A fitted model's guesses for known or invented materials (not first-principles results):

ML-DFT-r2SCAN run on BP(110) with a Ta2C overlayer finished: interface energy = 1.68 J/m²
ML-DFT-r2SCAN run on H-terminated diamond(001) with a Sn overlayer finished: interface energy = 0.69 J/m²
ML-DFT-PBEsol run on ErAl2 [Fd-3m] finished: resistivity at 300 K = 31.2 μΩ cm
ML-DFT-PBEsol run on LuNiSn4 [Cmmm] finished: shear modulus = 35.3 GPa
ML-DFT-r2SCAN run on Au8Zn2Sn [Cmcm] finished: predicted band gap = 0.00 eV
ML-DFT-r2SCAN run on ReSi2O6 [Pmma], (100) facet, from the bulk band edges finished: ionization potential = 6.41 eV
ML-r2SCAN+rVV10 run on LaPt2(110) grown on MoO3(100) (remark: this method failed a lab check) finished: work of separation = 2.59 J/m²
ML-DFT-PBEsol run on Y4NiRh2Pd [R-3m] finished: bulk modulus = 111 GPa